Machine-learning estimates, not calculations

Crystal  Functional  Remark  Result
Zr (10-10)/Hf3Al3C5 (0001) stack  ML-estimated r2SCAN+rVV10  -  work of separation per unit area 3.5 J/m2
AlAs (110)/SiS2 (110) stack  ML-estimated r2SCAN+rVV10  -  work of separation per unit area 0.22 J/m2
Pt3Ge (112)/PbTe (110) stack  ML-estimated r2SCAN+rVV10  this method failed a lab check: work of separation  work of separation per unit area 1.48 J/m2
Pm-3n W(100) on Pnma Co2Si(001)  ML-estimated r2SCAN+rVV10  -  work of separation per unit area 5.51 J/m2
Sc(0001) on TaN(110) (rock salt structure)  ML-estimated r2SCAN+rVV10  this method has passed no lab check, and failed one on pairs that react  interface separation energy 4.18 J/m2
Pnma LaInO3(100) on Fd-3m Mg2GeO4(110)  ML-estimated r2SCAN+rVV10  -  work of separation per unit area 3.01 J/m2
Ca (110)/ZnSiAs2 (101) stack  ML-estimated r2SCAN+rVV10  this method failed a lab check: work of separation  work of separation per unit area 1.94 J/m2
Co (0001) in contact with TaN-ended ε-TaN-type TaN (0001)  ML-estimated r2SCAN+rVV10  this method has passed no lab check, and failed one on pairs that react  interface separation energy 2.74 J/m2
YCuO2 (10-10)/CuAlS2 (101) stack  ML-estimated r2SCAN+rVV10  -  work of separation per unit area 0.82 J/m2
TiGa3 (112)/NbB2 (11-20) stack  ML-estimated r2SCAN+rVV10  -  work of separation per unit area 3.29 J/m2
ZrC (100)/Ni2Si (100) stack  ML-estimated r2SCAN+rVV10  -  work of separation per unit area 3.23 J/m2
GeSb2Te4 (0001)/KInTe2 (100) stack  ML-estimated r2SCAN+rVV10  -  work of separation per unit area 0.24 J/m2
Rb2O (111)/InSe (0001) (P-6m2) stack  ML-estimated r2SCAN+rVV10  -  work of separation per unit area 0.32 J/m2
Cu2GeTe3 (010)/PbS (100) stack  ML-estimated r2SCAN+rVV10  this method failed a lab check: work of separation  work of separation per unit area 0.41 J/m2
Rh2P (111)/Hf3AlN (001) stack  ML-estimated r2SCAN+rVV10  -  work of separation per unit area 3.51 J/m2
W5Si3 (110)/ScAlN2 (010) [wurtzite (10-10)] stack  ML-estimated r2SCAN+rVV10  this method failed a lab check: work of separation  work of separation per unit area 2.74 J/m2